These calculated values have been blurred a little, so none is exact.

Entry for Sn_Si at the a-Ti0.62Si0.38/Si contact (sample 1, plane 2, site 3, neighbours: 1 Ti, 4 Si): approximate r2SCAN (VASP, relaxed) segregation energy with respect to a bulk site = about -0.19 eV.
According to approximate r²SCAN, the minimum segregation energy for Hg in hcp Co at 500 K equals -0.69 eV.
Our approximate r2SCAN+rVV10 with HSE06 band edges estimate of the electron barrier from the substrate into the film for the rhombohedral CuAlO2 (01-12)/tetragonal AgInSe2 (110) interface is 1.67 eV.
The value we adopt for the approximate r2SCAN+rVV10 ideal work of separation (W_sep) of Pmc21 AlGaN2(010) [wurtzite (10-10)] on Pnma GeS(100) is 1.5 J m⁻².
As for vacancy-assisted diffusion of substitutional tin on nickel sites in orthorhombic NiSi, the upper bound on the 3D migration barrier with approximate r²SCAN comes out at about 2.9 eV.
Checked the approximate HSE06 complex binding energy (E_F at the CBM, > 0 is attractive) for a complex of substitutional yttrium on the hafnium site and an oxygen vacancy defect (Y_{Hf}–Vac_{O}) in Hf1 O4 Zr1 (Pc, ordered alloy phase) and got about -0.27 eV.
Estimated metastable (0/+) level relative to the valence band maximum for a complex of substitutional scandium on the aluminum site and the hydrogen interstitial (Sc_{Al}–H_{i}) in 2H-AlN (approximate HSE06): 4.4 eV.
As for C on Si's site next to a vacancy of Si in beta-Si3N4 (P63/m) (remark: C_Si–v_Si(-4) may not be converged; C_Si–v_Si can rearrange into a lower defect), the metastable (4−/3−) level's depth below the conduction band minimum with approximate HSE06 comes out at 3.3 eV.
Checked the approximate r²SCAN segregation energy from bulk GaAs for interfacial As-site Se in the AlAs/GaAs(001) heterostructure (0.78·10¹⁴ at./cm²) and got -0.1 eV.
In this work, the Schottky barrier Φ_p for a HfSi2 contact on SiGe (001) at the approximate r2SCAN with HSE06 band edges level is 0.72 eV.
Turning to a vertical PtTe2/ZnPS3 heterostructure of monolayers, the approximate r2SCAN+rVV10 with HSE06 band edges electron barrier from the bottom layer into the top layer amounts to about -0.6 eV.
For the complex binding energy (E_F at the VBM, > 0 is attractive) of a complex of substitutional gallium and substitutional phosphorus (Ga_{Ge}–P_{Ge}) in Ge-I, approximate HSE06 yields about 0.91 eV.
Based on approximate HSE06, the complex binding energy (neutral pair from neutral constituents, > 0 is attractive) for Hf on Al's site next to Mg on Al's site in wurtzite AlN (P63mc) is estimated at 4.41 eV.
This section concerns interfacial As-site Se in the Al0.25Ga0.75As/GaAs(001) heterostructure (1.56·10¹⁴ at./cm²), whose segregation energy from bulk GaAs in approximate HSE06 is about -0.1 eV.
With the approximate r2SCAN (VASP, relaxed) functional, the segregation energy with respect to a bulk site for Si0.5Ge0.5 contacted by amorphous Ti0.50(Si,Ge)0.50 (wide sample 1) with S in place of Ge at site 7 of plane 3 (neighboring atoms: 2 Ge, 2 Si) works out to about -1.5 eV.
With the approximate HSE06 functional, the energy on the substitutional site in the interior of Si relative to the main interface site for GaP on Si(001) with As incorporated on Si sites at the interface (1.69·10¹⁴ at./cm²) works out to about 0.10 eV.
The electron barrier from the bottom layer into the top layer that approximate r2SCAN+rVV10 with HSE06 band edges assigns to a vertical MoSeS/BiTeCl heterostructure of monolayers is 1.16 eV.
The approximate r2SCAN (VASP, relaxed) segregation energy with respect to a bulk site for Si0.5Ge0.5 contacted by amorphous Ti0.50(Si,Ge)0.50 (wide sample 3) with the Si atom at site 3 of plane 4 (first neighbours: 2 Ge, 2 Si) replaced by S is about -1.2 eV.
